RbTaO3 (rubidium tantalum oxide) (Cc)
functional: ML-DD-r²SCANH with spin-orbit coupling
bandgap difference (lowest direct − fundamental, DD-r2SCANH): 0.18 eV

RbLiCdTe2 (Cmme)
functional: ML-DD-r²SCANH with spin-orbit coupling
bandgap difference (lowest direct − fundamental, DD-r2SCANH): 0.00 eV

Al3Hg3BS9 (R-3)
functional: ML-DD-r²SCANH with spin-orbit coupling
bandgap difference (lowest direct − fundamental, DD-r2SCANH): 0.02 eV

Ca2HoCrIO7 (P31c)
functional: ML-DD-r²SCANH
remark: 4f levels left out
bandgap difference (lowest direct − fundamental, DD-r2SCANH): 0.03 eV

Tm21AlIn2Cu21Sb31 (I-43d)
functional: ML-DD-r²SCANH with spin-orbit coupling
remark: 4f levels left out
bandgap difference (lowest direct − fundamental, DD-r2SCANH): 0.06 eV

Mo3SnO8 (molybdenum tin oxide) (P-43m)
functional: ML-DD-r²SCANH with spin-orbit coupling
bandgap difference (lowest direct − fundamental, DD-r2SCANH): 0.06 eV

BaSrNb2F14 (Cm)
functional: ML-DD-r²SCANH with spin-orbit coupling
bandgap difference (lowest direct − fundamental, DD-r2SCANH): 0.01 eV

NdLaBr3 (C2/m)
functional: ML-DD-r²SCANH
remark: 4f levels left out
bandgap difference (lowest direct − fundamental, DD-r2SCANH): 0.12 eV

S2F2 (Aea2)
functional: ML-DD-r²SCANH with spin-orbit coupling
bandgap difference (lowest direct − fundamental, DD-r2SCANH): 0.12 eV

Hf3TiO8 (P21)
functional: ML-DD-r²SCANH with spin-orbit coupling
bandgap difference (lowest direct − fundamental, DD-r2SCANH): 0.04 eV

Ba3SrCr6Sn3S16 (Imm2)
functional: ML-DD-r²SCANH with spin-orbit coupling
bandgap difference (lowest direct − fundamental, DD-r2SCANH): 0.04 eV

ZrZnAl2As4 (zirconium zinc aluminum arsenide) (I-4)
functional: ML-DD-r²SCANH with spin-orbit coupling
bandgap difference (lowest direct − fundamental, DD-r2SCANH): 0.14 eV